Estimated by a model fitted to DFT

Calculations on the P-43m Cu3VSe4(100)/P-42_1m BaTe3(001) interface with ML-predicted r2SCAN+rVV10 yield a work of interfacial separation of 0.5 J/m².

Calculations on Fm-3m SrO(100) on I41/amd TbAsO4(110) with ML-predicted r2SCAN+rVV10 yield a work of interfacial separation of 0.6 J/m².

With ML-predicted r2SCAN+rVV10, we obtain for the Fd-3m ScNi2(111)/P6_3/mmc Ta2GaC(0001) interface a work of interfacial separation of 5.2 J/m².

Calculations on the P6/mmm MgB2(10-11)/F-43m InSb(110) interface with ML-predicted r2SCAN+rVV10 (remark: this method failed a lab check: work of separation) yield a work of interfacial separation of 1 J/m².

With ML-predicted r2SCAN+rVV10, we obtain for the P6_3/mmc CuS(0001)/P6/mmm LaZn5(0001) interface a work of interfacial separation of 2.3 J/m².

Calculations on Fd-3m HfMo2(110) on Immm RbO(001) with ML-predicted r2SCAN+rVV10 (remark: this method failed a lab check: work of separation) yield a work of interfacial separation of 0.4 J/m².

With ML-predicted r2SCAN+rVV10, we obtain for P63/mcm Hf5Al3N(10-11) on Im-3m Mo(111) a work of interfacial separation of 4.1 J/m².

Calculations on P-31c Ti3O(0001) on P3121 Te(10-10) with ML-predicted r2SCAN+rVV10 (remark: this method failed a lab check: work of separation) yield a work of interfacial separation of 3.1 J/m².

With ML-predicted r2SCAN+rVV10, we obtain for P21/c NdSe2(100) on F-43m GaSb(100) a work of interfacial separation of 0.9 J/m².

Calculations on Pm-3m TiRu(110) on Im-3m W(111) with ML-predicted r2SCAN+rVV10 yield a work of interfacial separation of 4.5 J/m².

With ML-predicted r2SCAN+rVV10, we obtain for the Fm-3m CrN(100)/P4/nmm AgLaOS(001) interface a work of interfacial separation of 1.3 J/m².

With ML-predicted r2SCAN+rVV10, we obtain for the C2/m MgV2O6(001)/P6_3/mmc GaS(0001) interface a work of interfacial separation of 0.2 J/m².